Values estimated by a neural network for known or invented materials:

Task: estimate the ML-r²SCAN result for Ba9Ge3N2 [I4/m].
Answer: plasma energy 0.80 eV

Q: What does ML-r2SCAN+rVV10 give for CaHfSn2 [R-3m]?
A: The plasma energy is 3.62 eV.

Q: What does ML-r2SCAN+rVV10 give for YAu3Bi3 [P6_3/m]?
A: The plasma energy is 2.96 eV.

Q: What does ML-r²SCAN give for U3CoRu2Al3 [P-62m]?
A: The plasma energy is 1.90 eV.

Task: estimate the ML-r²SCAN result for Ti2VFe3 [P4/mmm].
Answer: plasma energy 4.46 eV

Task: estimate the ML-r²SCAN result for ErInTl [P6_3mc].
Answer: r2SCAN plasma frequency 3.32 eV

Task: estimate the ML-r²SCAN result for MgCu3Rh4 [R-3m].
Answer: plasma energy 5.41 eV

Task: estimate the ML-r²SCAN result for Ta2Mn2Cu3Si8Ni [P6_3/mmc].
Answer: plasma energy 2.68 eV

Q: What does ML-r²SCAN give for YNb2Si2 [I4/mmm]?
A: The plasma energy is 4.06 eV.

Task: estimate the ML-r²SCAN result for Sr3Rh2Pd2Si4 [P-3m1].
Answer: plasma energy 4.40 eV

Q: What does ML-r2SCAN+rVV10 give for BaSSn [Imm2]?
A: The plasma energy is 2.41 eV.

Q: What does ML-r²SCAN give for V2CrCo6 [C2/m]?
A: The plasma energy is 2.93 eV.